# Values estimated by a neural network for real and hypothetical materials (not calculations)

According to ML-r²SCAN, orthorhombic CDA has a largest shear component of the piezoelectric strain tensor of 5.2 pC/N.
At the ML-r²SCAN level, monoclinic Ca4Bi4AtBr3O8 (space group Cc) shows a largest shear component of the piezoelectric strain tensor of 26.8 pC/N.
According to ML-r2SCAN+U and HSE06, MgMoTaO6 (space group P42nm) has a largest shear component of the piezoelectric strain tensor of 5.1 pC/N.
According to ML-r2SCAN+rVV10 and r2SCAN, Ge5Pt10Se6S9 (space group Cmc21) has a largest shear component of the piezoelectric strain tensor of 2.25 pC/N.
At the ML-r²SCAN level, Ra2YScO5 (space group Cmc21) shows a largest shear component of the piezoelectric strain tensor of 26.3 pC/N.
According to ML-r²SCAN, tetragonal SrCaZn2F8 (space group I-4) has a largest shear component of the piezoelectric strain tensor of 7.0 pC/N.
At the ML-r2SCAN+rVV10 and r2SCAN level, trigonal IrSeF (space group P3m1) shows a largest shear component of the piezoelectric strain tensor of 11.9 pC/N.
At the ML-r²SCAN level, tetragonal CaBeGeO4 (space group P4_122) shows a largest shear component of the piezoelectric strain tensor of 0.89 pC/N.